Output of a DFT surrogate for materials that may not exist (not first-principles results):

With ML-r2SCAN+rVV10, we obtain for a film of monoclinic Te2O5(100) on fcc Cu(111), coincidence cell 2 (remark: this method failed a lab check) a separation work of 1.70 J m⁻². Calculations on ML HfSe2/Ti3C2Cl2 with ML-r2SCAN+rVV10 yield an unrelaxed work of adhesion of 0.24 J m⁻². With ML-r2SCAN, we obtain for a (111)-oriented surface of orthorhombic CoRe2Pt3 (space group #63) a work function φ of 4.96 eV. With ML-r2SCAN, we obtain for a neutral missing yttrium atom (VY) in triclinic Y2FeIn (space group #1) (yttrium-rich environment) an E_form of 2.03 eV. With ML-r2SCAN+U, we obtain for cubic perovskite TlCoF3 an estimated band gap of 3.78 eV. With ML-r2SCAN with HSE06's shift, we obtain for amorphous Ti72Sn28 oxide (remark: a learned potential made the glass; this method failed a lab check) an estimated Tauc gap of 3.91 eV. With ML-r2SCAN+D3, we obtain for a-Si–Sb–S (10 at.% Si, 41 at.% Sb and 49 at.% S) (remark: a learned potential made the glass) a form. energy of -0.28 eV/atom. With ML-r2SCAN with HSE06 band edges, we obtain for the ZnO(0001)/V5Si3 interface (remark: this method failed a lab check) an n-type Schottky barrier of -0.67 eV. Calculations on Se on S's site in WSeS (space group P-3m1) (in the growth that favours it most) with ML-r2SCAN+rVV10 with HSE06 band edges (remark: further charges may be stable) yield a midgap formation energy of -0.06 eV. With ML-r2SCAN, we obtain for amorphous SiO2 covered by Ir3Ta (remark: a learned potential made the glass) an unrelaxed W_sep of 1.03 J m⁻². Calculations on ML MoSi2N4/Mo(111) with ML-r2SCAN+rVV10 with HSE06 band edges (remark: this method failed a lab check) yield an n-type Schottky barrier of -0.05 eV. Calculations on amorphous silicon-boron-nitrogen (63 at.% Si, 4 at.% B and 33 at.% N, ρ = 2.618 g/cm³) with ML-r2SCAN (remark: a learned potential made the glass) yield a static dielectric constant of 14.1. Calculations on a-Zn0.52In0.2Ga0.19W0.09Ox with ML-r2SCAN+rVV10 (remark: a learned potential made the glass) yield a dens. of 6.06 g/cm3. With ML-HSE06 + spin-orbit coupling, we obtain for Cd0.8125Mg0.1875S0.125Te0.875/Hg0.0625Cd0.4375Mg0.5Te on Zn0.0625Mg0.9375Te(001) (remark: this method failed a lab check) a CBM of the second layer relative to the first layer of 0.39 eV. Calculations on the Ge(111)/RuSb interface with ML-r2SCAN yield an energy per unit interface area of 0.37 J m⁻². Calculations on I4/mcm Ir3Si(001) on R-3 ZnTiO3(0001) with ML-r2SCAN+rVV10 with HSE06 band edges (remark: this method failed a lab check) yield an n-type Schottky barrier of 1.54 eV. With ML-r2SCAN, we obtain for cubic Ca4SeC3 (space group #221) an estimated band gap of 0.00 eV. Calculations on a (012)-oriented surface of triclinic CdIn2Te3Se (space group #1) with ML-r2SCAN+rVV10 yield a surface energy γ of 0.49 J m⁻². With ML-r2SCAN+rVV10, we obtain for Cmcm FeAl6(100) on P4/nmm ZrSiSe(001) (remark: this method failed a lab check) a separation work of 0.82 J m⁻². Calculations on a (100)-oriented surface of orthorhombic LiBiGeO4 (space group #74) with ML-r2SCAN yield an ionization potential of 5.55 eV. Calculations on trigonal Sr3Mn2GaO9 (space group #164) with ML-r2SCAN+U yield a formation energy from the elements of -2.48 eV/atom. Calculations on Be4AlHC2O (space group P63mc) with ML-r2SCAN yield an effective mass of a hole (m*h) of 0.87 m₀. With ML-r2SCAN, we obtain for an isolated Rh impurity in fcc Zn an enthalpy of solution from the pure element of -1.14 eV. With an ML model of a learned potential, we obtain for a-Si0.46La0.37Ta0.17Ox a dens. of 4.91 g/cm3. With ML-r2SCAN+rVV10, we obtain for Zn(0001) bonded to YAlO3(010) (remark: this method failed a lab check) an ideal work of separation (W_sep) of 1.49 J m⁻². Calculations on a chlorine atom occupying an oxygen lattice site (ClO) in monoclinic BaTi5O11 (space group #14) (at the defect's most favorable μ limit) with ML-r2SCAN with HSE06 band edges (remark: further charges may be stable) yield a midgap formation energy of 0.48 eV. With ML-r2SCAN with HSE06 band edges, we obtain for the O-terminated diamond(001)/VP4 interface (remark: this method failed a lab check) an n-type Schottky barrier of 2.80 eV. With ML-r2SCAN+rVV10, we obtain for CsAuS (space group Cmcm) a G-modulus of 7.2 GPa. With ML-r2SCAN+U, we obtain for Tl6Zn3Cd7Ni8F42 (space group P-3m1) an average electron effective mass of 0.89 m₀. With ML-r2SCAN+rVV10, we obtain for ML phosphorene/Bi(0001) an unrelaxed work of adhesion of 0.36 J m⁻². Calculations on the amorphous Ba2P2O7/Ge heterojunction with ML-r2SCAN with hybrid band edges, after melting in r2SCAN (remark: this method failed a lab check) yield a conduction-band offset ΔEc (barrier for electrons) of 3.51 eV. Calculations on the CaTi0.5Sn0.5O3–PbSnO3 heterointerface, pseudomorphic on SrSnO3(001) with an ML model of a dielectric-dependent hybrid + spin-orbit coupling (remark: this method failed a lab check) yield a VBM of the first layer relative to the second layer of -0.93 eV.